Surrogate-model predictions

ML-estimated DFT-HSE06 gives interstitial Cr next to interstitial F in HfO2 in Pca21 an association energy for (Crᵢ–Fᵢ)⁺² formed from Crᵢ⁺³ + Fᵢ⁻¹ (isolated defects minus complex) of 0.85 eV. ML-estimated DFT-HSE06 gives a pair made of F substituting for Si and Cu substituting for C in 4H-silicon carbide in P6₃mc an association energy for (Cu_C–F_Si)⁺² formed from Cu_C⁰ + F_Si⁺² (isolated defects minus complex) of 3.52 eV. surrogate DFT-HSE06 predicts that a pair made of N substituting for O and Be substituting for Al in corundum (alumina) (remark: shallow levels aren't counted) has a (+2/+1) CTL below the CBM of 6.13 eV. ML-predicted DFT-HSE06 gives Auᵢ migration in ZrO₂ (zirconia) in P4₂/nmc (tetragonal, 1+ charge state) a migration barrier of 1.5 eV.